Estimated by a model fitted to DFT

compound; theory; remark; work of separation [J/m²]
Fm-3m InTe(100) on P-4m2 CdZnTe2(001) [zincblende (100)]; ML-estimated r2SCAN+rVV10; this method failed a lab check: work of separation; 0.5
Y4C5(110) [Pbam] with a NiSi2(111) [Fm-3m] overlayer; ML-estimated r2SCAN+rVV10; -; 2.3
Pa-3 PdAs2(100) on P4/nmm SrHBr(001); ML-estimated r2SCAN+rVV10; this method failed a lab check: work of separation; 0.5
La2Si2O7(011) [P21/c] with a Nb(110) [Im-3m] overlayer; ML-estimated r2SCAN+rVV10; this method failed a lab check: work of separation; 1.3
P6/mmm YbSi2(11-20) on P-3m1 MgCl2(0001); ML-estimated r2SCAN+rVV10; this method failed a lab check: work of separation; 0.3
La2O3(0001) [P-3m1] with a BiOI(001) [P4/nmm] overlayer; ML-estimated r2SCAN+rVV10; -; 0.3
TaSb2(20-1) [C2/m] with a HgIn(01-12) [R-3m] overlayer; ML-estimated r2SCAN+rVV10; -; 1.2
SnO2(100) [P42/mnm] with a Sc3InN(100) [Pm-3m] overlayer; ML-estimated r2SCAN+rVV10; this method failed a lab check: work of separation; 4.8
Ir(001)/LaScO3(100) interface; ML-estimated r2SCAN+rVV10; this method failed a lab check: a work of adhesion's change between two substrates; 2.1
P42/mnm CrO2(100) on P4/nmm TmOI(001); ML-estimated r2SCAN+rVV10; this method failed a lab check: work of separation; 0.3
RbErO2(10-14) [R-3m] with an YTaO4(010) [P2/c] overlayer; ML-estimated r2SCAN+rVV10; -; 1
BP(110) [F-43m] with a Ru5Si3(110) [Pbam] overlayer; ML-estimated r2SCAN+rVV10; this method failed a lab check: work of separation; 3
Ta2Si(101) [I4/mcm] with a TiIr3(100) [Pm-3m] overlayer; ML-estimated r2SCAN+rVV10; -; 5.6
Al(111) [Fm-3m] with a Co2MnSi(110) [Fm-3m] overlayer; ML-estimated r2SCAN+rVV10; -; 3.4
Mo3Si(110) [Pm-3n] with a ZrH2(112) [I4/mmm] overlayer; ML-estimated r2SCAN+rVV10; -; 3.2
HgF2(111) [Fm-3m] with a TeO2(110) [P41212] overlayer; ML-estimated r2SCAN+rVV10; -; 0.7